Estimated by a model fitted to DFT

formula; method; remark; interfacial work of separation [J/m²]
CrB4(100) on top of Rh(111); surrogate r²SCAN+rVV10; -; 5.1
Sr2Ru3O10(10-1) on top of V3Sb(100); surrogate r²SCAN+rVV10; -; 4.97
C2/m Nb6C5(110) on Fm-3m ThN(100); surrogate r²SCAN+rVV10; -; 2.34
Rh(111) in contact with KMgF3(110); surrogate r²SCAN+rVV10; this method failed a lab check: a work of adhesion's change between two substrates; 0.54
bcc W(111) on top of BaO2H2(001); surrogate r²SCAN+rVV10; this method failed a lab check: work of separation; 1.24
HoN(100) on top of PtS(101); surrogate r²SCAN+rVV10; -; 1.81
Pm-3m NiAl(111) on P63/mmc Dy(0001); surrogate r²SCAN+rVV10; -; 3.42
SrMg(100) on top of Ni5Ge3(100); surrogate r²SCAN+rVV10; -; 2.69
F-43m CdSe(110) on Fm-3m Mg2Ge(110); surrogate r²SCAN+rVV10; -; 1.41
Pnma SrNbO3(010) on Cmcm Sr3Sn2O7(100); surrogate r²SCAN+rVV10; this method failed a lab check: work of separation; 3
Pm(0001) on top of RbLaS2(0001); surrogate r²SCAN+rVV10; this method failed a lab check: work of separation; 0.27
P6/mmm ScB2(11-20) on Cmc21 MoP2(111); surrogate r²SCAN+rVV10; -; 3.03